Estimates from a network trained on simulations for materials that may not exist (not first-principles results)

With ML-HSE06+D3, we obtain for AgLaTe2 (space group Pnma) a predicted minimum direct band gap of 1.69 eV. Calculations on Rb3LaAc2Te6 (space group C2/m) with ML-r2SCAN+rVV10 yield a predicted minimum direct band gap of 2.38 eV. Calculations on SrAgScTe3 (space group Cmcm) with ML-r2SCANh yield a predicted minimum direct band gap of 1.37 eV. Calculations on KAlBi3Mo2Se9 (space group P3) with ML-HSE yield a predicted minimum direct band gap of 1.37 eV. With ML-HSE06+D3, we obtain for NaAgAl2S4 (space group I-4) a predicted minimum direct band gap of 3.92 eV. Calculations on Y4CoAl3Mo4O24 (space group P1) with ML-HSE yield a predicted minimum direct band gap of 3.16 eV. Calculations on LiAgGa2Se4 (space group I-4) with ML-HSE06+D3 yield a predicted minimum direct band gap of 2.31 eV. With ML-r2SCAN+rVV10, we obtain for La3AlS6 (space group I4_1/amd) a predicted minimum direct band gap of 2.30 eV. Calculations on Gd2HgSnO6 (space group C2/c) with ML-r2SCAN+rVV10 yield a predicted minimum direct band gap of 2.49 eV. With ML-HSE, we obtain for C4H3Cl2NS (space group P2_1/c) a predicted minimum direct band gap of 4.13 eV. Calculations on NdMnInO4 (space group P2/m) with ML-r2SCAN+U (remark: 4f levels left out) yield a predicted minimum direct band gap of 1.40 eV. With ML-r2SCAN+U, we obtain for Ba2InNpO6 (space group Fm-3m) a predicted minimum direct band gap of 1.67 eV.